Calculated results with some random noise added

compound, symmetry, system, theory, remark, result
alpha-quartz SiO2, P3221, Zr occupying one Si site directly beside substitutional C on the O site, approximate HSE06, C_O–Zr_Si(-2) has rearranged away from the named sites, binding energy (positive if they attract) (Fermi level at the conduction band's bottom) 1.15 eV
monoclinic HfO2, -, nearest-neighbor pair of substitutional scandium on the hafnium sublattice and fluorine substituting for oxygen, approximate HSE06, -, binding energy when E_F lies at the conduction band's bottom 0.09 eV
"Hf0.5Zr0.5O2 in hafnia's polar orthorhombic form, with Hf and Zr in alternate (001) planes", -, N_O-W_Hf pair, approximate HSE06, a level of N_O–W_Hf may be missing, binding energy (positive if they attract) (N_O(-1) + W_Hf(0) → N_O–W_Hf(-1)) 0.33 eV
diamond cubic Si, Fd-3m, first-neighbour pair formed by a single Ga atom replacing Si and the Na_i defect, approximate HSE06, -, association energy for Ga_Si(-1) + Na_i(+1) → Ga_Si–Na_i(0) 0.8 eV
C, Fd-3m, Mg_C-H_i pair, approximate HSE06, -, Fermi-level-dependent binding energy at the valence band's top 1.86 eV
wurtzite GaN, P63mc, Be replacing a Ga atom paired with Li in place of one Ga atom, approximate HSE06, the host may rearrange around Be_Ga–Li_Ga(0), binding energy of the pair in charge state 0 0.8 eV
monoclinic Ga2O3, -, N_O-Zr_Ga pair, approximate HSE06, -, binding energy associated with N_O(-1) + Zr_Ga(+1) → N_O–Zr_Ga(0) 0.57 eV